Surrogate-model predictions

ML-predicted r2SCAN+rVV10 predicts that R-3m Bi2Se3(0001) on Fm-3m Cs2PbCl6(111) has a work of separation of 0.2 J/m^2.
ML-predicted r2SCAN+rVV10 gives Ba₂Nb₅O₉(001) grown on Al(111) a work of separation of 1.1 J/m^2.
ML-predicted r2SCAN+rVV10 predicts that Fm-3m TaC(100) on Fd-3m SrPd2(100) has a work of separation of 2 J/m^2.
ML-predicted r2SCAN+rVV10 predicts that CoPt(101) grown on ScSi(111) has a work of separation of 3.3 J/m^2.
ML-predicted r2SCAN+rVV10 predicts that Ba₂SnO₄(001) grown on MgSiAs₂(101) has a work of separation of 0.8 J/m^2.
ML-predicted r2SCAN+rVV10 predicts that Ta(110) grown on Ti₉Se₂(100) has a work of separation of 4.2 J/m^2.
ML-predicted r2SCAN+rVV10 gives CoSi(110) grown on Fe₃O₄(100) a work of separation of 2 J/m^2.
ML-predicted r2SCAN+rVV10 predicts that P42/n Zr3Ge(100) on P63/mmc Hf(10-11) has a work of separation of 3.4 J/m^2.
ML-predicted r2SCAN+rVV10 predicts that P4/mmm PdHg(101) on P42/mnm SnO2(100) (remark: this method failed a lab check: work of separation) has a work of separation of 0.8 J/m^2.
ML-predicted r2SCAN+rVV10 predicts that Pm-3n V3Sn(100) on I222 Ag2BaSnS4(001) (remark: this method failed a lab check: work of separation) has a work of separation of 2.4 J/m^2.
ML-predicted r2SCAN+rVV10 predicts that Pnnm Bi2O2S(110) on R-3m KPrO2(0001) has a work of separation of 0.8 J/m^2.
ML-predicted r2SCAN+rVV10 gives NiGe(001) grown on Nb₅Te₄(100) a work of separation of 0.6 J/m^2.
ML-predicted r2SCAN+rVV10 predicts that YbPd(111) grown on HfS₂(0001) (remark: this method failed a lab check: work of separation) has a work of separation of 1.3 J/m^2.
ML-predicted r2SCAN+rVV10 gives Pm-3n Mo3Ge(100) on P6/mmm BaAg5(0001) a work of separation of 2.5 J/m^2.
ML-predicted r2SCAN+rVV10 gives Tm(0001) grown on BaTiF₆(112̄0) (remark: this method failed a lab check: work of separation) a work of separation of 2.4 J/m^2.
ML-predicted r2SCAN+rVV10 predicts that a NiAl(110)/SrMoO₄(112) (scheelite type) stack (remark: this method failed a lab check: a work of adhesion's change between two substrates) has a work of separation of 0.8 J/m^2.
ML-predicted r2SCAN+rVV10 gives ZrS₂(0001) grown on hexagonal Si₃N₄(0001) a work of separation of 0.8 J/m^2.
ML-predicted r2SCAN+rVV10 predicts that Cmcm HfSi2(010) on R-3m Bi(01-12) has a work of separation of 1.8 J/m^2.
ML-predicted r2SCAN+rVV10 predicts that Fm-3m La(100) on Pm-3n V3Sn(100) has a work of separation of 2.6 J/m^2.
ML-predicted r2SCAN+rVV10 predicts that Pb(111) grown on hexagonal Co(101̄1) has a work of separation of 2.4 J/m^2.
ML-predicted r2SCAN+rVV10 predicts that TaAs₂(201̄) grown on LiPd(101̄0) has a work of separation of 2.7 J/m^2.
ML-predicted r2SCAN+rVV10 predicts that Bi₄Se₃(0001) grown on K₃OI(110) (remark: this method failed a lab check: work of separation) has a work of separation of 0.3 J/m^2.
ML-predicted r2SCAN+rVV10 gives Fm-3m Ag(110) on Pm-3n Nb3Au(100) a work of separation of 2.9 J/m^2.
ML-predicted r2SCAN+rVV10 predicts that VP(101̄0) grown on InTe(111) has a work of separation of 1.1 J/m^2.